Calculated results with some random noise added

We ran approximate HSE on the nitrogen-vacancy pair (N_O–V_Al) in alpha-Al₂O₃ (remark: N_O–v_Al(+1) can rearrange into a lower defect; N_O–v_Al can rearrange into a lower defect) and found that its (+1/0) CTL below the CBM is 5.19 eV.
We ran approximate HSE on the nitrogen-fluorine pair (N_O–Fᵢ) in α-quartz SiO₂ (remark: N_O–F_i can rearrange into a lower defect) and found that its (+1/0) CTL above the VBM is 1.9 eV.
When the silicon-strontium pair (Si_Hf–Sr_Hf) in ordered Hf₀.₅Zr₀.₅O₂ (Pc) (ordered alloy structure) is calculated with approximate HSE (remark: the host may rearrange around Si_Hf–Sr_Hf(0)), the (0/−2) CTL above the VBM is 1.88 eV.
When Al on Mg's site next to Ga on Mg's site in MgO (Fm-3m) is calculated with approximate HSE, the (+2/0) CTL above the VBM is 5.57 eV.